Surrogate-model predictions

With estimated r²SCAN+rVV10, we obtain for Pd(001) on ε-TaN-structured TaN(10−11) (remark: this method has passed no lab check, and failed one on pairs that react) a W_sep of 3.63 J/m^2.
With estimated r²SCAN+rVV10, we obtain for a Cu2HgGeS4(110)/CuAlS2(110) stack a W_sep of 1.08 J/m^2.
Calculations on a Nb3S4(11-20)/Cu3Al(001) stack with estimated r²SCAN+rVV10 yield a W_sep of 1.08 J/m^2.
Calculations on a FeB(001)/Al(110) stack with estimated r²SCAN+rVV10 yield a W_sep of 3.03 J/m^2.
Calculations on a HoS(100)/LaPb3(110) stack with estimated r²SCAN+rVV10 yield a W_sep of 1.02 J/m^2.
With estimated r²SCAN+rVV10, we obtain for P63/mmc Os(10-10) on Fm-3m HoN(100) (remark: this method failed a lab check: work of separation) a W_sep of 2.66 J/m^2.
With estimated r²SCAN+rVV10, we obtain for Rh(001) on ZrC(110) (rock salt structure) (remark: this method has passed no lab check, and failed one on pairs that react) a W_sep of 5.16 J/m^2.
With estimated r²SCAN+rVV10, we obtain for Fm-3m TiN(100) on Fm-3m HfO2(111) (remark: this method failed a lab check: work of separation) a W_sep of 1.54 J/m^2.
With estimated r²SCAN+rVV10, we obtain for a SrSn(010)/CoSi2(110) stack a W_sep of 1.56 J/m^2.
With estimated r²SCAN+rVV10, we obtain for P4/mmm MnAl(001) on P6322 BaAl2O4(0001) (remark: this method failed a lab check: work of separation) a W_sep of 1.57 J/m^2.
With estimated r²SCAN+rVV10, we obtain for P21/m TaS3(10-2) on P-3m1 Sm2O2S(0001) (remark: this method failed a lab check: work of separation) a W_sep of 0.42 J/m^2.
With estimated r²SCAN+rVV10, we obtain for Im-3m Na(110) on P6/mmm La10Si8O3(10-10) a W_sep of 0.88 J/m^2.
Calculations on an AuSn(10-10)/GaF3(11-20) stack with estimated r²SCAN+rVV10 (remark: this method failed a lab check: work of separation) yield a W_sep of 0.48 J/m^2.
Calculations on CuZn(110) on NbB(010) with estimated r²SCAN+rVV10 (remark: this method has passed no lab check, and failed one on pairs that react) yield a W_sep of 3.43 J/m^2.
With estimated r²SCAN+rVV10, we obtain for a LaCuO3(01-12)/CuAu3(100) stack a W_sep of 2.71 J/m^2.
Calculations on a CrB4(001)/Pt2Si(101) stack with estimated r²SCAN+rVV10 yield a W_sep of 3.23 J/m^2.
Calculations on a MgCu2(111)/SrPd2(111) stack with estimated r²SCAN+rVV10 yield a W_sep of 2.2 J/m^2.
Calculations on a LaNi2(110)/KSmS2(10-14) stack with estimated r²SCAN+rVV10 (remark: this method failed a lab check: work of separation) yield a W_sep of 1.25 J/m^2.
With estimated r²SCAN+rVV10, we obtain for CuAu(101) on KBr(001) (remark: this method failed a lab check: a work of adhesion's change between two substrates) a W_sep of 0.48 J/m^2.
With estimated r²SCAN+rVV10, we obtain for a HfN(100)/InGaO3(10-12) stack (remark: this method failed a lab check: work of separation) a W_sep of 3.3 J/m^2.
Calculations on I4/mcm Ba3TiS5(001) on I41/a SrMoO4(001) with estimated r²SCAN+rVV10 yield a W_sep of 0.61 J/m^2.
With estimated r²SCAN+rVV10, we obtain for a Mo3Si(111)/In(101) stack a W_sep of 2.84 J/m^2.
Calculations on Fm-3m GdSb(100) on Pmmn Ag3Sn(001) with estimated r²SCAN+rVV10 yield a W_sep of 1.28 J/m^2.
Calculations on a Ni2Ge(101)/Hf2N2S(01-11) stack with estimated r²SCAN+rVV10 (remark: this method failed a lab check: work of separation) yield a W_sep of 1.58 J/m^2.